Predictions of a model fitted to DFT for known or invented materials (not simulated directly):

| compound | symmetry | functional | cohesive energy with spin-orbit coupling [eV/atom] |
|---|---|---|---|
| MgIn2Te | Cmmm | ML-r²SCAN | 2.38 |